Estimates, from a fitted model

Columns: ML-estimated bandgap [eV]; ML-estimated elastic modulus [GPa]
LaLuO0.6S2.4 2.63 100
Cr3P2O9 2.59 140
DyIn2.98Bi0.02S6 1.20 73
KGeI3 1.85 16
CsCu2TeS6 1.82 38
Na0.99K0.01InI4O12 4.25 44
LaSbS0.4Se1.6O 0.91 65
Ag2In1.22Al0.78SiSe6 (space group Cc) 1.97 44
Al2Zn0.6Cd0.4S4 3.71 90
zinc nitride fluoride (space group Pna2_1) 3.22 110
LiGa0.98Fe0.02O2 4.82 120
MgTi2(AsO5)2 3.24 150
Al0.25Ga1.75O3 5.14 230
Mo(BiS2)2 0.62 51
BaScGe4N7 3.48 220
Rb10Cd4Ge4S17 3.05 26